# Approximate values from a learned model (not first-principles results)

ML-r2SCAN meta-GGA predicts that YSb on GaN(0001) has an interface energy of 0.77 J/m². ML-r2SCAN meta-GGA predicts that RuAl on an InAs(110) substrate has an interface energy of 1.03 J/m². ML-r2SCAN meta-GGA gives ScPt on a c-BN(001) substrate an interface energy of 2.58 J/m². ML-r2SCAN meta-GGA gives Yb on a 4H-SiC(0001̄) substrate an interface energy of 1.11 J/m². ML-r2SCAN meta-GGA gives GdB₂ on a Cd₂SeTe(001) substrate an interface energy of -0.33 J/m². ML-r2SCAN meta-GGA gives YPd₃ on a 4H-SiC(0001̄) substrate an interface energy of 1.23 J/m². ML-r2SCAN meta-GGA gives RhSi on an InP(110) substrate an interface energy of 1.16 J/m². ML-r2SCAN meta-GGA predicts that Rh₂P on a H-terminated diamond(001) substrate has an interface energy of 1.77 J/m². ML-r2SCAN meta-GGA gives Ta₃Au on a Ge(110) substrate an interface energy of 0.79 J/m². ML-r2SCAN meta-GGA gives IrSn on a Si(001) substrate, with interfacial P an interface energy of 0.04 J/m². ML-r2SCAN meta-GGA gives VRh on a ZnS(001) substrate an interface energy of 0.75 J/m². ML-r2SCAN meta-GGA predicts that ErS on a CdTe(110) substrate has an interface energy of 0.04 J/m². ML-r2SCAN meta-GGA predicts that NiBi₂ on an InAlAs₂(110) substrate has an interface energy of 0.53 J/m². ML-r2SCAN meta-GGA predicts that TiAl₃ on a CdS(0001) substrate has an interface energy of 0.27 J/m². ML-r2SCAN meta-GGA gives YSe on a β-Ga₂O₃(2̄01) substrate an interface energy of -3.52 J/m². ML-r2SCAN meta-GGA predicts that CaPb3 on Cd2SeTe(001) has an interface energy of -0.83 J/m². ML-r2SCAN meta-GGA gives ScNiSi on GaN(0001) an interface energy of 0.53 J/m². ML-r2SCAN meta-GGA gives ScSi on an InAlAs₂(001) substrate an interface energy of -0.12 J/m². ML-r2SCAN meta-GGA predicts that LaSi₂ on a GaSb(001) substrate has an interface energy of -0.18 J/m². ML-r2SCAN meta-GGA predicts that ScSi on a c-BN(001) substrate has an interface energy of 2.42 J/m². ML-r2SCAN meta-GGA predicts that TiRe on a CdSe(0001) substrate has an interface energy of 0.11 J/m². ML-r2SCAN meta-GGA predicts that IrTe₂ on a SiGe(110) substrate has an interface energy of 0.42 J/m². ML-r2SCAN meta-GGA predicts that ZrTe₃ on an O-terminated diamond(110) substrate has an interface energy of 0.12 J/m². ML-r2SCAN meta-GGA predicts that Sb on a Ga₂AsSb(001) substrate has an interface energy of 0.53 J/m². ML-r2SCAN meta-GGA gives Ta₅B₆ on an AlGaN₂(0001) substrate an interface energy of 1.47 J/m². ML-r2SCAN meta-GGA predicts that Rh₃Te₂ on a 4H-SiC(0001̄) substrate has an interface energy of 0.61 J/m². ML-r2SCAN meta-GGA gives Ni₂In₃ on an AlSb(001) substrate an interface energy of 0.76 J/m². ML-r2SCAN meta-GGA predicts that Zr₂Ag on a GaSb(001) substrate has an interface energy of -0.49 J/m². ML-r2SCAN meta-GGA predicts that CoAs on a Si(001) substrate, with interfacial Sb has an interface energy of 0.94 J/m². ML-r2SCAN meta-GGA gives ZrNi₂Si₂ on a CdS(101̄0) substrate an interface energy of 0.66 J/m². ML-r2SCAN meta-GGA gives TaV₂ on a BP(110) substrate an interface energy of 0.63 J/m². ML-r2SCAN meta-GGA gives Ti3Sb on ZnO(0001) an interface energy of -4.41 J/m².